# Surrogate-model predictions for possibly hypothetical materials (not simulated directly)

compound	space group	theory	remark	result
CeBrI3	C2/m	ML-r²SCAN+rVV10	-	hole mass 2.28 m_e
β-Al₁.₂₅In₀.₂₅Ga₀.₅O₃–β-(AlₓGa₁₋ₓ)₂O₃ (x = 0.25) heterointerface on β-In₀.₂₅Ga₁.₇₅O₃(010)	-	an ML model of a dielectric-dependent hybrid + spin-orbit coupling	this method failed a lab check	electron barrier from the first layer into the second -0.29 eV